However they are worded, all statements below give machine-learned estimates of the named method's results, not calculations or measurements. Some random noise has been added.

Turning to Mg (0001) on Ti-terminated Ti2AlN (0001) with boron at an areal density of 4.0 nm^-2 between them (remark: not checked against measurements), the ML-DFT-r2SCAN relaxed adhesion energy (work per area to split the interface, minimized over which surface keeps the impurity) amounts to 3.0 J m-2.
We report the ML-DFT-HSE06 complex binding energy (positive if bound) for neutral pair from neutral constituents for the Cᵢ–V(Ti) center in rutile titanium(IV) oxide (P4₂/mnm) as 6.6 eV.
Applied to C on the Ge site paired with Br on the Ge site in zinc-blende Si0.5Ge0.5 (ordered mixed crystal), ML-DFT-HSE06 gives the binding energy (positive if they attract) (between neutral defects) as about 0.7 eV.
When the Pd–La complex (Pd(Ge)–La(Ge)) in diamond-cubic germanium (Fd3̄m) is treated with ML-DFT-HSE06, the binding energy (positive if they attract) (between neutral defects) is 1.6 eV.
For the segregation energy (best interface site versus semiconductor bulk, negative values favour pile-up) of substitutional tellurium at the TiPt8/Si (110) interface (remark: an idealized interface), ML-DFT-r2SCAN yields -1.3 eV.
ML-DFT-r2SCAN puts the interface segregation energy (referenced to the dopant inside the semiconductor, negative if the best interface site attracts it) for the YCu5/Si (100) interface with interstitial molybdenum (remark: an idealized interface) at -2.1 eV.
When nitrogen at an interstitial site at an interface site in the Au3Zn/Si (111) stack (remark: an idealized interface) is treated with ML-DFT-r2SCAN, the segregation energy (final minus initial energy as the dopant leaves the semiconductor interior for the best interface site) is -1.2 eV.
Within the ML-r2SCAN+rVV10 approximation, the relaxed work of separation for W (110) deposited over a sheet density of 9.0e14 nitrogen atoms per cm² on Si-terminated CoSi (111) (remark: this method has passed no lab check, and failed one on pairs that react) takes the value 2.39 J m-2.
The table lists the ML-DFT-r2SCAN work of separation (relaxed separated slabs minus the joined interface, per unit area, with the impurity on its preferred side) for the interface between Ag (111) and RuO2 (110) containing an amount of titanium equivalent to 0.53 ML (remark: not checked against measurements) as 0.5 J m-2.
The ML-DFT-r2SCAN result for the work of separation (relaxed separated slabs minus the joined interface, per unit area, with the impurity on its preferred side) of Al-terminated Nb2AlC (0001) covered first with 5.0e14 nitrogen atoms per square centimetre and then with Au (001) (remark: not checked against measurements) is 1.97 J m-2.
Within the ML-DFT-r2SCAN approximation, the segregation energy (negative when the best interface site is more stable than a site inside the semiconductor) for substitutional boron at the interface that SiGe (110) forms with Nb (remark: an idealized interface) takes the value -0.5 eV.
For the relaxed adhesion energy (work per area to split the interface, minimized over which surface keeps the impurity) of Ag (001) bonded to Nb2O5 (111) with an amount of boron equivalent to 1.08 ML in between (remark: not checked against measurements), ML-DFT-r2SCAN yields 0.9 J m-2.
For a pair made of a Mo interstitial defect and N on the O site (Mo_i–N_O) in hexagonal La2O3, the ML-DFT-HSE06 binding energy (> 0 is attractive) for neutral defects is 3.5 eV.
